# Predictions of a model fitted to DFT for real and hypothetical materials (not calculations)

(010)-oriented Ag10As2S8ICl3 surface (Cm, #8) | ML-r2SCAN | surface energy γ 0.2 J/m2
Fe–Si–B amorphous alloy (61 at.% Fe, 17 at.% Si and 22 at.% B) | ML-r2SCAN (remark: a learned potential made the glass; the modulus is about 15% above a fully relaxed glass's) | elastic modulus (E) 190 GPa
(111)-oriented AuVTe4 surface (P2/m, #10) | ML-r2SCAN | surface energy γ 0.2 J/m2
(100)-oriented ScAlO3 surface (C2/m, #12) | an ML model of the study of adsorption in HSE06+D4 (starting from r²SCAN's structures) | fluorine adsorption energy E_ads at the HSE06-D4 level 2.2 eV